Approximate values from a learned model for real and hypothetical materials (not first-principles results)

ML-r²SCAN+rVV10 predicts that the RbK2AmV2O8(0001) surface (#164) has an IP of 3.8 eV.

ML-r²SCAN with HSE06 band edges predicts that Sc3CoC4/H-terminated diamond(100) (remark: this method failed a lab check) has an n-type barrier height of 4.6 eV.

ML-r2SCAN predicts that NaMgGaF6 (#150) has a bulk modulus B of 65 GPa.

ML-r²SCAN+rVV10 with HSE06 band edges predicts that As2Te3(100) with a SrSn2As2(0001) overlayer (remark: this method failed a lab check) has an n-type barrier height of 0.0 eV.

ML-r²SCAN+rVV10 predicts that YbAl2Se4 (#66) has an enthalpy of formation of -1.4 eV per atom.

ML-r²SCAN+U on a learned potential's paths gives Vac_{O} migration in Sc2VO4 (#12) (ion charge: -2, path: the easiest) a migration barrier of 1.3 eV.

ML-r2SCAN predicts that glassy Y0.35Si0.34Ti0.31O0.91N0.61 (remark: a learned potential made the glass) has an estimated electronic gap counting tail states of 2.4 eV.

ML-r²SCAN+rVV10 with HSE06 band edges gives the Nb(110)/1L-WSi2N4 junction (remark: this method failed a lab check) an n-type barrier height of 0.5 eV.

ML-r²SCAN+rVV10 with HSE06 band edges gives the CoSi2(111)/1L-WSi2N4 junction (remark: this method failed a lab check) an n-type barrier height of 1.9 eV.

ML-r2SCAN predicts that amorphous B62Hf25Ti13 oxide (remark: a learned potential made the glass) has a static relative permittivity of 9.

ML-r²SCAN+rVV10 predicts that the BaScP(001) surface (#129) has a WF of 2.7 eV.

ML-r2SCAN gives glassy ZrO2-SiO2 (molar ratio 89:11) (remark: a learned potential made the glass) a static relative permittivity of 21.

ML-r2SCAN gives NaLaSe2 (#166) a bulk modulus B of 36 GPa.

ML-r²SCAN+rVV10 with HSE06 band edges predicts that Co(0001) bonded to MgF2(110) has an n-type barrier height of 3.1 eV.

ML-HSE06 gives H29C35SBrN2O11 (#1) a static dielectric constant κ of 3.9.

ML-r2SCAN gives the (001) surface of Ni2Si3 (Fmmm) a specific surface energy of 1.6 J m-2.

ML-r2SCAN predicts that Zr9Zn4Sb3S24 (#4) has an estimated energy gap of 0.0 eV.

ML-r²SCAN+rVV10 predicts that amorphous Fe76H19N5 at 2.151 g/cm³ (remark: a learned potential made the glass) has a modulus of elasticity of 164 GPa.

ML-r²SCAN+rVV10 gives a TmMg(111)/TiSi2(010) (Fddd) stack, fit 3 (remark: this method failed a lab check) a work of interfacial separation of 2.9 J m-2.

an ML model of the study of a defect (r²SCAN, against HSE06's band edges) predicts that interstitial H in Ba2Y2O5 (C2/m) (remark: further charges may be stable) has a formation energy of the defect with the Fermi level at mid-gap, under growth conditions that favour it of 0.5 eV.

ML-r²SCAN+rVV10 with HSE06 band edges gives the Bi(0001)/1L-α-In2Se3 (tetrahedral In down) junction (remark: this method failed a lab check) an n-type barrier height of 0.3 eV.

ML-r²SCAN+rVV10 predicts that C13H14N2O2S (#4) has a hole effective mass of 9 m₀.

ML-HSE06 on a learned potential's paths predicts that diffusion of interstitial selenium in BaSe (barium monoselenide) (#225) (path: the easiest) has a migration barrier of 0.3 eV.

ML-r2SCAN predicts that Ca7Sc5Co6Cu8Ni9 (#166) has an elastic shear modulus of 40 GPa.

ML-r²SCAN+rVV10 with HSE06 band edges gives P42/mnm TaO2(110) on C2/m Gd3BiO3(100) (remark: this method failed a lab check; 4f levels left out) an n-type barrier height of 1.0 eV.

ML-r²SCAN+rVV10 with HSE06 band edges gives BaMg2As2(0001) on Ge(110) a valence band offset E_v(BaMg2As2) − E_v(Ge) of -0.9 eV.

ML-r2SCAN gives Hf5TiRu4 (#123) an elastic shear modulus of 95 GPa.

ML-r²SCAN, quasi-harmonic to first order gives YTi2Ru3 (#123) an α_V/3 at 300 K (r2SCAN) of 7 ×10⁻⁶ K⁻¹.

ML-GW (G0W0@r²SCAN) predicts that cubic magnesium metasilicate perovskite has an estimated energy gap of 6.5 eV.

ML-r²SCAN+rVV10 with HSE06 band edges predicts that Sb2S3(100) with a WTe2(001) overlayer (remark: this method failed a lab check) has an n-type barrier height of 0.7 eV.

ML-r²SCAN, from the Fermi surface predicts that Tl2In (P21/m) has an average plasma frequency ω_p of 6.2 eV.

ML-r2SCAN gives RbNdO2 (#166) a static dielectric constant κ of 17.